KClO3 (R3m, No. 160) by ML-HSE06 hybrid DFT => ε_inf 2.31
Ba3Nb2O8 (R-3m) by ML-HSE06 hybrid DFT => ε_inf 3.40
ordered Hg0.5Zn0.5I2 (I4_1, No. 80) by ML-r2SCAN meta-GGA => ε_inf 4.66
Ba2CuUO6 (I4/mmm, No. 139) by ML-r2SCAN meta-GGA => ε_inf 5.11
RaY2PdO5 (P4/mbm) by ML-r2SCAN meta-GGA => ε_inf 5.09
BiTaS4 (P-1) by ML-r2SCAN meta-GGA => ε_inf 10.3
GeAs2 (Pbam) by ML-HSE06 hybrid DFT => ε_inf 11.6
RaLu2O4 (Fd-3m, No. 227) by ML-r2SCAN meta-GGA => ε_inf 3.86
Cd2ZnTe3 (Imm2, No. 44) by ML-r2SCAN meta-GGA => high-frequency dielectric constant ε_∞ (r2SCAN) 7.59
Ba3Lu2Al2O9 (R32, No. 155) by ML-r2SCAN meta-GGA => high-frequency dielectric constant ε_∞ (r2SCAN) 3.62
NaLiSbAsO6 (R3, No. 146) by ML-HSE06 hybrid DFT => ε_inf 3.11
Zn3AlPS3 (Amm2, No. 38) by ML-r2SCAN meta-GGA => high-frequency dielectric constant ε_∞ (r2SCAN) 5.85
Zn2CaSnSe4 (P2/m, No. 10) by ML-r²SCAN and r²SCAN+rVV10 => ε_inf 9.2
Na4Ra3NiTi4Ta4O24 (R3m, No. 160) by ML-r2SCAN meta-GGA => high-frequency dielectric constant ε_∞ (r2SCAN) 5.18
Ba8TiSnTe2O10 (Fm-3m, No. 225) by ML-HSE06 hybrid DFT => ε_inf 4.56
Ba3Sr8Cd9Br40 (R-3m) by ML-r2SCAN meta-GGA => high-frequency dielectric constant ε_∞ (r2SCAN) 3.36